Rough figures, taken from calculations and perturbed at random

approximate r2SCAN predicts that Mg interstitial [+2] in SiC in F-43m (3C) has a hopping barrier for long-range diffusion (in all three dimensions) of 2.78 eV.
approximate HSE06 predicts that tin on the indium site beside germanium in place of one indium atom in c-In2O3 has a binding energy (positive if they attract) (Fermi level at the host's own trapped hole's level) of -0.13 eV.
approximate HSE06 gives a complex of substitutional F on the O sublattice and N in place of one O atom in bixbyite Sc2O3 a pair binding energy for a Fermi level at the conduction band's bottom of -0.62 eV.
approximate HSE06 gives the nearest-neighbour pair of an empty B lattice site and the Mg-on-B substitution in hexagonal BN (remark: Mg_B–v_B(+1) can rearrange into a lower defect; Mg_B–v_B(0) can rearrange into a lower defect; Mg_B–v_B(0) has rearranged away from the named sites; Mg_B–v_B can rearrange into a lower defect) a transition level for +1/0 relative to the VBM of 0.79 eV.
approximate HSE06 predicts that F at a site normally held by O in the first coordination shell of substitutional Nb on the Zr site in monoclinic ZrO2 has a E_B (neutral) of 1.2 eV.
approximate HSE06 predicts that the C_O-Ta_Hf complex in monoclinic HfO2 has a thermodynamic +3/+2 level above the valence band of 2.81 eV.
approximate HSE06 gives Pt interstitial, q = 0 in LaAlO3 (rhombohedral) a long-range migration barrier (in all three dimensions) of 1.55 eV.
approximate HSE06 gives As on Si's site next to interstitial N in silicon a binding energy (positive if they attract) (between neutral defects) of 1.07 eV.
approximate HSE06 gives Mg on Hf's site next to Si on Hf's site in Hf0.5Zr0.5O2 in hafnia's polar orthorhombic form, with Hf and Zr in alternate (001) planes (remark: the host may rearrange around Mg_Hf–Si_Hf(+1); a lower state of Mg_Hf–Si_Hf(+1) may be missing; the host may rearrange around Mg_Hf–Si_Hf(0)) a distance of the +1/0 level below the conduction band of 4.91 eV.
approximate HSE06 predicts that Mg on the Al site beside a Li_Al substitution in wurtzite AlN has a ε(-2/-3) referenced to the valence band edge of 2.85 eV.
approximate HSE06 predicts that N on O's site next to Ti on Hf's site in HfSiO4 in I41/amd (remark: N_O–Ti_Hf(+5) may not be converged; the host may rearrange around N_O–Ti_Hf(+5); N_O(+5) may not be converged; the host may rearrange around N_O(+5)) has a stabilization energy of the pair in N_O(+5) + Ti_Hf(0) → N_O–Ti_Hf(+5) of 0.13 eV.
approximate HSE06 predicts that C at a S site paired with a Ti atom occupying a Mo site in bulk 2H-MoS2 has a stabilization energy of the pair in C_S(0) + Ti_Mo(0) → C_S–Ti_Mo(0) of 0.2 eV.